Output of a DFT surrogate for materials that may not exist (not simulated directly).

Crystal  Space group  Method  Remark  Result
Sc4Pd3O12  R3  ML-r²SCAN  -  modulus of rigidity 78 GPa
TlAlO3  P63/mmc  ML-r²SCAN  -  r2SCAN-BTE orientationally averaged lattice thermal conductivity at 300 K in the isotopically pure limit 15.8 W m-1 K-1
GaN covered by a-Sr0.7Zr0.3O1.3  -  ML-r2SCAN with hybrid band edges  a learned potential made the glass; this method failed a lab check  ΔE_c (barrier for electrons) 1.55 eV
C7H6AgI2NS  P-1  ML-r2SCAN+rVV10  -  hole effective mass m_p* 3.8 m_0
In0.1875Ga0.8125As0.9375P0.0625/InxGa1−xAs (x = 0.5) interface on a (001) In0.625Al0.375As substrate  -  ML-HSE06 + SOC  this method failed a lab check  ΔE_v (first layer relative to the second layer) 0.11 eV
CaLuHf2S4  R-3  ML-r²SCAN  -  ΔE_f -1.90 eV atom⁻¹
MnCo12Al  R-3  ML-r²SCAN  -  predicted energy gap 0.00 eV
SrLa4O2N3(11-23) slab  R-3m  ML-r2SCAN+rVV10  -  surface formation energy 1.01 J/m²
S0.44Se0.39Si0.17 glass  -  ML-r2SCAN+D3  a learned potential made the glass  predicted band gap (tail states excluded) 2.21 eV
RuIn4(121) slab  I4/m  ML-RPBE  -  ΔE_H (RPBE) -0.17 eV
Al(O) alloy at 550 K  -  ML-r²SCAN  -  ΔG_seg at grain boundaries -0.33 eV
Fr2TlAsI6  Fm-3m  ML-r2SCAN+rVV10  -  hole effective mass m_p* 0.200 m_0
CoPtGe(110) slab  Ima2  ML-r²SCAN  -  surface formation energy 1.27 J/m²
SiTiOx glass (Si:Ti = 76:24)  -  ML-r2SCAN with HSE06's shift  a learned potential made the glass; this method failed a lab check  predicted E_g (Tauc) 4.94 eV
In0.5Ga0.42W0.08O1.62 glass  -  ML-r2SCAN+rVV10  a learned potential made the glass  formation energy -1.92 eV atom⁻¹
Cd(0001)/ML h-BN  -  ML-r2SCAN+rVV10 with HSE06 band edges  this method failed a lab check  electron barrier height 2.42 eV